Source of all values: a machine-learned model estimating the named method's output, not calculations or measurements. Some random noise has been added.

For a substitutional manganese dopant adjacent to a substitutional hydrogen dopant (Mn_Ge–H_Ge) in germanium, we find the estimated HSE06 binding energy for neutral defects (energy released on pairing) to be about 1.0 eV.
Here the pair binding energy for neutral pair from neutral constituents (positive if bound) for Na on Si's site next to interstitial Fe in zinc-blende SiGe (F-43m, an ordered alloy) is given by estimated HSE06 as 2.0 eV.
With estimated r²SCAN+rVV10, the work of separation after relaxation for the Au(001)/ZnF<sub>2</sub>(110) junction incorporating 9.7e14 fluorine atoms per square centimetre (remark: this method failed a lab check: a work of adhesion's change between two substrates) is about 0.88 J/m2.
The value we adopt for the estimated r²SCAN relaxed work of separation of the Al<sub>3</sub>Sc(111)/Ti-terminated TiB<sub>2</sub>(0001) stack with an amount of chlorine equivalent to 0.88 ML between the layers (remark: not checked against measurements) is about 0.6 J/m2.
The estimated HSE06 data give the E<sub>b</sub> for neutral defects (positive if bound) for an yttrium–tellurium defect pair (Y<sub>Sc</sub>–Te<sub>O</sub>) in cubic scandium(III) oxide (Ia-3, no. 206) as about 0.5 eV.
The estimated r²SCAN data give the dopant segregation energy (positive if the dopant prefers the semiconductor interior to every interface site) for a single vanadium interstitial at the interface of RuO<sub>2</sub> on Ge(100) (remark: an idealized interface) as -5.9 eV.
The estimated r²SCAN number for the interfacial segregation energy (energy at the preferred interface site, taking the semiconductor interior as zero) of the W_i defect located at the Ge(100)/Lu<sub>0.8</sub>Nb<sub>0.2</sub>O<sub>1.7</sub> boundary (remark: an idealized interface; a learned potential made the glass) is -1.6 eV.
Q: What is the estimated HSE06 full dissociation energy (cost of separating the cluster into a vacancy and individual dopants, all neutral) for a vacant site bordered by two C and one As in substitutional positions in α-Ge? A: 1.9 eV.
Estimated r²SCAN predicts the relaxed work of separation (cost per unit area of detaching the film, with the impurity on the more favourable face) for NiAl(110) deposited over manganese at 0.75 monolayer coverage on Sc<sub>2</sub>O<sub>3</sub>(110) (remark: not checked against measurements) to be 1.9 J/m2.
Estimated r²SCAN puts the interfacial work of separation for a layer of In(101) on a substrate of YF<sub>3</sub>(111) with sulfur at a coverage of 1.08 ML sandwiched between them (remark: not checked against measurements) at about 0.4 J/m2.
Going by estimated r²SCAN, the interface segregation energy for Lu on Si(111) with interstitial copper at the interface (remark: an idealized interface) should be about -2.2 eV.
Applied to Ge on Si's site next to Sb on Si's site in diamond cubic Si (Fd-3m), estimated HSE06 gives the E_bind (neutral defects, > 0 is attractive) as 0.1 eV.
Turning to W<sub>2</sub>C(111) coated with Ga(010), with 8.2 carbon atoms per square nanometre at the boundary (remark: this method has passed no lab check, and failed one on pairs that react), the estimated r²SCAN+rVV10 relaxed interfacial work of separation amounts to 1.9 J/m2.
